Estimates, from a fitted model

For each compound: ML-estimated formation enthalpy [eV/atom]; ML-estimated Debye temperature [K]; ML-estimated average atomic volume [Å³]
Sn2Ni is -0.24 240 19.43
Ni5Pb3 is -0.02 230 15.72
In3Cu is -0.03 190 21.8
DyGdO3 is -3.84 400 14.35
CoCdLaCa3O7 is -2.67 410 13.38
ScBaI3Cl2 is -2.04 140 35.7
Nb3Si0.9Au0.1 is -0.38 340 16.93
Na3Yb2 is 0.00 140 39.6